# Estimates from a network trained on simulations for possibly hypothetical materials

ML-r2SCAN+rVV10 gives a film of LaCuO2(01-12) [R-3m] on tellurium dioxide (101) [P41212] a shortest interatomic distance across the interface of 2.15 Å.